Surrogate-model predictions

When Al at a site normally held by Si paired with Al substituting for Si at nearest-neighbour distance in β-Si3N4 is calculated with ML-HSE06, the energy released by the reaction Al_Si(0) + Al_Si(0) → Al_Si–Al_Si(0) is 0.31 eV.
When Cd substituting for B paired with the V_As defect at nearest-neighbour distance in zinc-blende BAs is calculated with estimated HSE06, the binding energy (positive if they attract) (between neutral defects) is 3.32 eV.
We ran ML-predicted HSE06 on Cl on C's site next to N on Si's site in 4H-SiC (P63mc) and found that its binding energy (positive if they attract) (Cl_C(0) + N_Si(-1) → Cl_C–N_Si(-1)) is 3.07 eV.
We ran ML-DFT-HSE06 on interstitial Cl next to interstitial vanadium (V, which isn't a vacancy) in β-Ga2O3 (C2/m) and found that its E_bind (Fermi level at the host's own trapped hole's level, > 0 is attractive) is -0.65 eV.
When a nearest-neighbor pair of substitutional Pt on the Si sublattice and a Ge_Si substitution in diamond cubic Si (Fd-3m) is calculated with ML-predicted HSE06, the energy released by the reaction Ge_Si(0) + Pt_Si(-1) → Ge_Si–Pt_Si(-1) is 0.01 eV.
When a single Al atom replacing Ti and Y occupying one Ti site on neighbouring sites in anatase TiO2 is calculated with ML-HSE06, the binding energy (positive if they attract) (Al_Ti(-1) + Y_Ti(-1) → Al_Ti–Y_Ti(-2)) is -0.01 eV.
When a single Cl atom replacing N in the first coordination shell of a single Cl atom replacing N in cubic BN is calculated with estimated HSE06, the binding energy (positive if they attract) (Cl_N(+2) + Cl_N(+2) → Cl_N–Cl_N(+4)) is -2.33 eV.
We ran ML-estimated HSE06 on Au on Ge's site next to N on Ge's site in diamond-cubic Ge and found that its pair binding energy at total charge -1 is 1.3 eV.
When the K interstitial with an interstitial C atom as its nearest neighbour in 2H-WS2 is calculated with ML-HSE06, the binding energy (attraction positive) for C_i(+1) + K_i(+1) → C_i–K_i(+2) is -0.06 eV.
When Nb on Hf's site next to Si on O's site in monoclinic HfO2 is calculated with ML-predicted HSE06, the defect-pair binding energy for Nb_Hf(+1) + Si_O(+4) → Nb_Hf–Si_O(+5) is -0.39 eV.
We ran surrogate HSE06 on Na occupying one Ga site as a nearest neighbour of one Hf atom in place of a host Ga atom in wurtzite GaN and found that its equilibrium binding energy at the conduction band's bottom is 1.09 eV.
We ran ML-HSE06 on Nb substituting for Si directly beside Na at an interstitial site in α-quartz SiO2 and found that its binding energy (positive if they attract) (Fermi level at mid-gap) is -0.39 eV.
We ran ML-estimated HSE on Al on Sn's site next to interstitial vanadium (V, which isn't a vacancy) in rutile SnO2 (P42/mnm) and found that its association energy (energy released on pairing) for (Al(Sn)-vanadium(i))^• from Al(Sn)′ + vanadium(i)^•• is 1.51 eV.
When Ta at a site normally held by Zn in the first coordination shell of Al at a site normally held by Ga in crystalline InGaZnO4, with Ga and Zn ordered in rows is calculated with ML-estimated HSE06, the binding energy (Fermi level at mid-gap) is 0.04 eV.
We ran ML-estimated HSE06 on C substituting for Ti and Be at a site normally held by Ti side by side in tetragonal SrTiO3 and found that its binding energy of the pair in charge state 0 is 0.55 eV.
We ran ML-predicted HSE06 on the Al_Zn-Fe_i pair in zinc-blende ZnSe (F-43m) and found that its association energy for Al_Zn(+1) + Fe_i(0) → Al_Zn–Fe_i(+1) is 0.12 eV.
We ran ML-predicted HSE06 on the F_O-P_La pair in hexagonal La2O3 (P-3m1) and found that its binding energy of the pair in charge state -4 is 0.98 eV.
When the P_O-V_O pair in α-Al2O3 is calculated with estimated HSE06, the pair binding energy at total charge +3 is 0.6 eV.
When Ba on Hf's site next to interstitial O in HfZrO4 (Pc) (an ordered alloy) is calculated with ML-HSE06, the charge-conserving binding energy for Ba_Hf(-2) + O_i(-2) → Ba_Hf–O_i(-4) is 0.37 eV.
When a complex of Si substituting for Be and the F_i defect at nearest-neighbour separation in wurtzite BeO is calculated with estimated HSE06, the binding energy (positive if they attract) (Si_Be(-2) + F_i(-3) → Si_Be–F_i(-5)) is 0.57 eV.
When a single Cl atom replacing O and a single Cu interstitial side by side in monoclinic ZrO2 is calculated with ML-estimated HSE06, the pair binding energy (Cl_O(+1) + Cu_i(+1) → Cl_O–Cu_i(+2)) is 0.2 eV.
We ran surrogate HSE06 on oxygen at a silicon site next to a fluorine atom at an interstitial site in orthorhombic Si2N2O and found that its defect-pair binding energy for O_Si(+1) + F_i(-1) → O_Si–F_i(0) is 3.35 eV.
We ran ML-predicted HSE06 on a nearest-neighbor pair of a Co atom at an interstitial site and C in place of one As atom in zinc-blende GaAs and found that its energy gain upon C_As(-1) + Co_i(+1) → C_As–Co_i(0) is 0.47 eV.
When C on Ga's site next to interstitial Ni in In0.5Ga0.5As, with In and Ga in alternate (001) planes (the real alloy is mostly random) is calculated with surrogate HSE06, the complex binding energy with E_F at the valence band's top is 0.09 eV.
When As on Ge's site next to Pt on Ge's site in zinc-blende SiGe (an ordered alloy) is calculated with estimated HSE06, the pair binding energy at total charge -1 is 0.61 eV.
We ran ML-estimated HSE06 on substitutional O on the P site in the first coordination shell of substitutional Ta on the Ga site in zinc-blende GaP (F-43m) and found that its binding energy (positive if they attract) (O_P(0) + Ta_Ga(0) → O_P–Ta_Ga(0)) is 1.1 eV.
We ran ML-HSE06 on nickel replacing an indium atom paired with tin substituting for indium in zinc-blende InP and found that its energy gain upon Ni_In(-1) + Sn_In(+1) → Ni_In–Sn_In(0) is 0.26 eV.
When a nearest-neighbor pair of a Be_i interstitial and beryllium replacing a carbon atom in diamond (C) is calculated with ML-estimated HSE06, the association energy for Be_C(-2) + Be_i(+1) → Be_C–Be_i(-1) is 3.5 eV.
When F at a site normally held by O adjacent to Li at a site normally held by Ge in quartz-type GeO2 is calculated with surrogate HSE06, the binding energy with the Fermi level at the host's own trapped hole's level is 1.06 eV.
When a complex of Cu at a Zn site and Zn in place of one O atom in wurtzite ZnO is calculated with ML-HSE06, the E_B (neutral) is 1.33 eV.
When S on O's site next to Sb on In's site in c-In2O3 is calculated with ML-HSE06, the pair binding energy (S_O(+2) + Sb_In(+2) → S_O–Sb_In(+4)) is -1.29 eV.
When interstitial C paired with the Zr_Cu substitutional defect at nearest-neighbour distance in cuprite (Cu2O) is calculated with ML-estimated HSE06, the neutral-state association energy is 1.87 eV.